README: all listed values are machine-learned estimates of what the stated method would give and should not be cited as calculations or measurements. Some random noise has been added.

ML-estimated HSE06 binding energy (cost of moving the two defects far apart, all species neutral) for the 1NN complex of N at a site normally held by O with N at an interstitial site in crystalline InGaZnO4, with Ga and Zn ordered in rows: 2.69 eV.
Next is the Y(0001)/tetragonal zirconia-type ZrO2(001) interface with 10.6 atoms/nm² of H (remark: not checked against measurements), where ML-estimated r2SCAN puts the relaxed work of separation (impurity left on the energetically preferred surface) at 1.73 J/m².
The minimum segregation energy (interface minus semiconductor interior, at the most favourable site) obtained with ML-estimated r2SCAN for one Fe atom in an interstitial position located at the Si(111)/Cu (fcc) boundary (remark: an idealized interface) is about -1.74 eV.
The impurity-modified work of separation for the In(101)/Hf-ended HfB2(0001) (aluminium diboride structure) interface after the addition of Cr at 1.12 monolayer coverage (remark: not checked against measurements), according to ML-estimated r2SCAN, is about 2.75 J/m2.
System: the first-neighbour pair formed by an adsorbed Ti atom and Cd at a site normally held by W in monolayer WS2; functional: ML-estimated HSE06; pair binding energy (energy of the isolated neutral defects minus that of the neutral pair): about 6.0 eV.
The ML-estimated HSE06 binding energy (energy released when two neutral defects form a neutral pair) for one Br atom in place of a host Ge atom and Au substituting for Ge side by side in germanium is 1.69 eV.
Checked the ML-estimated r2SCAN interfacial work of separation (both surfaces relaxed, impurity retained by the one that binds it more strongly) for Nb(110) on HfSi2(111) (C49 structure) with 2.6 C atoms per square nanometre where the two meet (remark: not checked against measurements) and got about 3.1 J/m2.
For a system consisting of interstitial Al at the junction of Sn and Si(110) (remark: an idealized interface), the ML-estimated r2SCAN interfacial segregation energy (energy at the preferred interface site, taking the semiconductor interior as zero) is about -2.06 eV.
The ML-estimated HSE06 prediction for the sequential binding energy (energy with which the preformed neutral cluster holds one further neutral interstitial) of a vacancy with four B on neighbouring lattice sites in germanium after capturing Ag at an interstitial site is 3.3 eV.
Applied to interstitial B at the Ge(001) face beneath a layer of Pd5In3 (remark: an idealized interface), ML-estimated r2SCAN gives the segregation energy (final minus initial energy as the dopant leaves the semiconductor interior for the best interface site) as about -2.3 eV.
For TiAl(101) on HfO2(210) (polar orthorhombic hafnia structure) with S at a coverage of 0.69 ML between them (remark: this method failed a lab check: a work of adhesion's change between two substrates), we find the ML-estimated r2SCAN+rVV10 separation energy per unit area (after relaxation, impurity kept on the side that minimizes the energy) to be 1.25 J/m2.
If you need the binding energy (drop in energy from two distant neutral defects to one neutral pair) for a single Sr atom replacing Mg and Au substituting for Mg in adjacent positions in the rock-salt MgO lattice, ML-estimated HSE06 gives about 1.26 eV.
Within ML-estimated r2SCAN, the interfacial work of separation for the Co(0001)/β-gallia-type Ga2O3(100) junction incorporating 7.6e14 H atoms per square centimetre (remark: not checked against measurements) comes to about 0.3 J/m2.
The interstitial detachment energy (cost of moving the added interstitial far from the cluster, all species neutral) that ML-estimated HSE06 assigns to the vacancy-dopant cluster C2V in germanium after capturing one W atom in an interstitial position is 5.1 eV.
The defect-defect binding energy obtained with ML-estimated HSE06 for a defect pair in θ-Al2O3 with a single Ru interstitial next to the Ge-on-Al substitution (remark: all defects neutral) is about 0.8 eV.
We consider Pb(001) deposited over 12.9 atoms of Mn per square nanometre on Pd2Si(10-11) (Fe2P structure) (remark: not checked against measurements), for which the ML-estimated r2SCAN relaxed work of separation is 1.97 J/m2.
The pair binding strength (energy by which the neutral pair lies below its separate neutral constituents) obtained with ML-estimated HSE06 for the Cr_i defect immediately neighbouring the vanadium-on-Ge substitution in SiGe (F-43m) is 1.96 eV.
Going by ML-estimated HSE06, the pair binding strength (energy by which the neutral pair lies below its separate neutral constituents) for a defect pair in SiGe (F-43m) with substitutional In on the Ge site next to an extra Zn atom between lattice sites should be 1.8 eV.
